Estimated by a model fitted to DFT

| Formula | Space group | System | Method | Result |
|---|---|---|---|---|
| 4H-carborundum | P6_3mc, No. 186 | F-B pair (FC–BC) | ML-estimated HSE06 | binding energy (neutral defects, > 0 is attractive) 3.26 eV |
| 2H-tungsten(IV) selenide | - | Sn-Nb pair (SnW–NbW) | surrogate HSE06 | binding energy (E_F at the CBM, > 0 is attractive) -0.93 eV |
| alpha-aluminium oxide | - | Nb-Be pair (NbAl–BeAl) | estimated HSE06 | binding energy (Be_Al′ + Nb_Al′ → (Be_Al-Nb_Al)′′, > 0 is attractive) -0.17 eV |
| diamond cubic Si | Fd-3m | interstitial C next to interstitial Co | ML-estimated HSE06 | binding energy (C_i′ + Co_i• → (C_i-Co_i)×, > 0 is attractive) 1.48 eV |